Learned estimates of DFT results for materials that may not exist

With ML-r2SCAN+U, we obtain for Na3BiF6 (Pna21) (remark: without LO-TO splitting) a highest phonon wavenumber at q = 0 (without LO–TO splitting) of 457 cm^-1. With ML-r2SCAN+rVV10, we obtain for orthorhombic Mn₂Rb₃Cs₉S₈ (No. 59) (remark: without LO-TO splitting) a highest phonon wavenumber at q = 0 (without LO–TO splitting) of 276 cm^-1. With ML-r2SCAN+U, we obtain for Sn2VO6 (C2/m) (remark: without LO-TO splitting) a highest phonon wavenumber at q = 0 (without LO–TO splitting) of 749 cm^-1. With ML-r2SCAN+rVV10, we obtain for monoclinic CuH₄InN₃ (No. 14) (remark: without LO-TO splitting) a highest phonon wavenumber at q = 0 (without LO–TO splitting) of 3583 cm^-1. With ML-r2SCAN+rVV10, we obtain for BaLaSb6AsS10 (P1) (remark: without LO-TO splitting) a highest phonon wavenumber at q = 0 (without LO–TO splitting) of 355 cm^-1. With ML-DFT (r2SCAN), we obtain for trigonal ZnLiKTe₂ (No. 156) (remark: without LO-TO splitting) a highest phonon wavenumber at q = 0 (without LO–TO splitting) of 337 cm^-1. Calculations on triclinic SnLi₂Rb₂O₄ (No. 2) with ML-DFT (r2SCAN) (remark: without LO-TO splitting) yield a highest phonon wavenumber at q = 0 (without LO–TO splitting) of 713 cm^-1. Calculations on monoclinic Fe₇Li₅O₁₂ (No. 5) with ML-r2SCAN+U (remark: without LO-TO splitting) yield a highest phonon wavenumber at q = 0 (without LO–TO splitting) of 619 cm^-1. With ML-r2SCAN+rVV10, we obtain for orthorhombic AlY₃Te₆ (No. 36) (remark: without LO-TO splitting) a highest phonon wavenumber at q = 0 (without LO–TO splitting) of 313 cm^-1. Calculations on Au2(Se2S5)(SeS3)2 (C2/c) with ML-DFT (r2SCAN) (remark: without LO-TO splitting) yield a highest phonon wavenumber at q = 0 (without LO–TO splitting) of 469 cm^-1. With ML-PBE0, we obtain for orthorhombic La₂RaO₄ (No. 63) (remark: without LO-TO splitting) a highest phonon wavenumber at q = 0 (without LO–TO splitting) of 510 cm^-1. With ML-DFT (r2SCAN), we obtain for Rb4La3BiS8 (R-3m) (remark: without LO-TO splitting) a highest phonon wavenumber at q = 0 (without LO–TO splitting) of 259 cm^-1.